Output of a DFT surrogate for real and hypothetical materials (not calculations).

crystal; symmetry; system; functional; remark; (0/−) level relative to the valence band maximum [eV]
cubic Al₂Ca₃Ge₃O₁₂; Ia3̄d; Al on the Ge site (AlGe); ML-hybrid DFT (HSE06); further charges may be stable; 1.03